Formula, Space group, Case, Theory, Remark, Result
β-Al0.25In0.5Ga1.25O3/β-AlGa0.5In0.5O3 heterostructure on a (001) β-Ga2O3 substrate, -, -, an ML model of a dielectric-dependent hybrid + spin-orbit coupling, this method failed a lab check, valence band lineup (β-Al0.25In0.5Ga1.25O3 measured from β-AlIn0.5Ga0.5O3) 0.2 eV
monolayer PbI2 on TiSe2, -, -, ML-r²SCAN+rVV10, -, work of separation without relaxation 0.2 J m⁻²
amorphous S47Ta47Y6 oxide, -, -, ML-r²SCAN, a learned potential made the glass, formation energy per atom (ΔE_f) -2.6 eV atom⁻¹
InSbO4, P2_1/c, "F-for-O substitution, in the growth that favours it most", ML-r²SCAN with HSE06 band edges, further charges may be stable, formation energy with the Fermi level at midgap -1.0 eV